monoclinic BaBeCl4 (space group P2_1/m) by ML-r²SCAN+rVV10 => ΔH_f -2.4 eV per atom
trigonal V2C (space group P-3m1) by ML-DFT-r2SCAN => bulk elastic modulus 231 GPa
Rb2Li2ThS4 (space group C2/m), interstitial Co by an ML model of the study of a defect (r²SCAN+rVV10, against HSE06's band edges) (remark: further charges may be stable) => ΔH_f of the defect at E_F = E_VBM + E_g/2 in its most favorable growth limit 1.6 eV
interface between CuS2 and SiGe (100) by ML-DFT-r2SCAN => energy per unit interface area -0.2 J/m²
tetragonal SrHfP2 (space group I-42d) by ML-SCAN => ΔH_f -1.1 eV per atom
C2/m BiSe2(10-1) on Fm-3m NaF(100) by ML-r²SCAN+rVV10 with HSE06 band edges => ΔE_v (BiSe2 relative to NaF) 3.6 eV
Hf (0001)–Sr2TiO4 (001) interface by ML-r²SCAN+rVV10 with HSE06 band edges => Schottky barrier to the conduction band -0.3 eV
Sn (space group I41/amd), dilute V solute by ML-DFT-r2SCAN => heat of solution ΔH_sol from the pure element 0.9 eV